Surrogate-model predictions

ML-predicted HSE run on rutile GeO2 (P42/mnm), Mo on Ge's site next to Se on O's site finished: E_bind (isolated defects minus complex) for (Mo_Ge-Se_O)[2+] formed from Mo_Ge[2+] + Se_O[0] = 0.2 eV